Learned estimates of DFT results for real and hypothetical materials (not first-principles results):

When In₀.₃₁₂₅Al₀.₆₈₇₅P/In₀.₄₃₇₅Al₀.₁₈₇₅Ga₀.₃₇₅As, pseudomorphic on InP(001) is calculated with ML-HSE06+SOC (remark: this method failed a lab check), the valence-band edge of In₀.₃₁₂₅Al₀.₆₈₇₅P above that of In₀.₄₃₇₅Al₀.₁₈₇₅Ga₀.₃₇₅As is -0.45 eV.

When In₀.₆₈₇₅Ga₀.₃₁₂₅As/In₀.₁₈₇₅Al₀.₈₁₂₅As₀.₈₁₂₅P₀.₁₈₇₅, pseudomorphic on InP(110) is calculated with ML-HSE06+SOC (remark: this method failed a lab check), the valence-band edge of In₀.₆₈₇₅Ga₀.₃₁₂₅As above that of In₀.₁₈₇₅Al₀.₈₁₂₅As₀.₈₁₂₅P₀.₁₈₇₅ is 0.44 eV.